Calculated results with some random noise added

approximate HSE06 gives silicon on the hafnium site in tetragonal HfSiO4 (hafnium(IV) silicate) in I41/amd a (+/0) charge transition level above the VBM of 0.98 eV.
approximate HSE06 predicts that the carbon–fluorine complex (C_i–F_i) in 4H-carborundum has a (2−/3−) charge transition level above the VBM of 2.94 eV.
approximate HSE06 predicts that the hydrogen–hydrogen complex (H_i–H_i) in monoclinic hafnium(IV) oxide in P21/c has a (2+/0) charge transition level above the VBM of 3.88 eV.
approximate HSE06 gives Fe on Ga's site next to Li on Ga's site in wurtzite GaN in P63mc a (−/2−) charge transition level above the VBM of 1.88 eV.
approximate HSE06 gives Be on Ga's site next to Fe on Ga's site in beta-Ga2O3 in C2/m a (+/0) charge transition level above the VBM of 1.15 eV.
approximate HSE06 gives N on O's site next to interstitial H in rutile GeO2 in P42/mnm (remark: N_O–H_i(+6) can rearrange into a lower defect; N_O–H_i(+6) may not be converged; N_O–H_i(+4) may not be converged; the host may rearrange around N_O–H_i(+6)) a (6+/4+) charge transition level above the VBM of 0.35 eV.
approximate HSE06 gives the vacancy–hydrogen complex (V_N–H_i) in wurtzite aluminium nitride a (0/−) charge transition level above the VBM of 4.96 eV.
approximate HSE06 gives the gold–phosphorus complex (Au_Si–P_Si) in diamond cubic elemental silicon in Fd-3m (remark: at or just beyond a band edge in HSE06) a (2+/+) charge transition level above the VBM of 0.19 eV.
approximate HSE06 gives the fluorine–vacancy complex (F_O–V_O) in θ-aluminum(III) oxide in C2/m a (3+/+) charge transition level above the VBM of 2.69 eV.
approximate HSE06 predicts that the magnesium–vacancy complex (Mg_B–V_N) in hexagonal boron nitride (remark: at or just beyond a band edge in HSE06) has a (2+/+) charge transition level above the VBM of 0.2 eV.
approximate HSE06 predicts that Ti on Hf's site next to interstitial H in HfZrO4 in Pc (an ordered alloy) has a (+/0) charge transition level above the VBM of 3.43 eV.
approximate HSE06 gives the vacancy–vacancy complex (V_Mg–V_Mg) in periclase (magnesium monoxide) a (2−/3−) charge transition level above the VBM of 2.04 eV.
approximate HSE06 predicts that the nitrogen–sodium complex (N_O–Na_Zn) in zincite (zinc monoxide) has a (2+/−) charge transition level above the VBM of 0.67 eV.
approximate HSE06 gives the zinc–vacancy complex (Zn_Ga–V_P) in zinc-blende gallium monophosphide a (−/2−) charge transition level above the VBM of 1.53 eV.
approximate HSE06 gives the vacancy–vacancy complex (V_O–V_Sn) in rutile tin(IV) oxide in P42/mnm (remark: the host may rearrange around v_O–v_Sn(+1); v_O–v_Sn can rearrange into a lower defect) a (+/−) charge transition level above the VBM of 1.59 eV.
approximate HSE06 gives the molybdenum–vacancy complex (Mo_In–V_In) in bixbyite diindium trioxide in Ia-3 (remark: the host may rearrange around Mo_In–v_In(+3)) a (3+/0) charge transition level above the VBM of 1.03 eV.
approximate HSE06 gives a vacancy on the indium sublattice in zinc-blende indium monophosphide (remark: v_In can rearrange into a lower defect) a (−/2−) charge transition level above the VBM of 0.78 eV.
approximate HSE06 gives As on Si's site next to C on O's site in α-quartz SiO2 in P3221 (remark: As_Si–C_O(+4) may not be converged; As_Si–C_O can rearrange into a lower defect; the host may rearrange around As_Si–C_O(+2); the host may rearrange around As_Si–C_O(+4)) a (4+/2+) charge transition level above the VBM of 0.93 eV.
approximate HSE06 gives the boron–vacancy complex (B_C–V_C) in diamond (carbon) (remark: B_C–v_C(-3) may not be converged) a (2−/3−) charge transition level above the VBM of 4.8 eV.
approximate HSE06 gives the oxygen–vacancy complex (O_N–V_N) in beta-trisilicon tetranitride (remark: the host may rearrange around O_N–v_N(-3); the host may rearrange around O_N–v_N(-4); O_N–v_N(-4) may not be converged) a (3−/4−) charge transition level above the VBM of 4.96 eV.
approximate HSE06 gives Hf on Zr's site next to La on Zr's site in monoclinic ZrO2 in P21/c (remark: the host may rearrange around Hf_Zr–La_Zr(+1)) a (+/0) charge transition level above the VBM of 0.38 eV.